Task: estimate the ML-DFT (r2SCAN) result for Mg₃Ti₂ZrN₆ in C2/m, monoclinic.
Answer: electron effective mass 0.5 m_e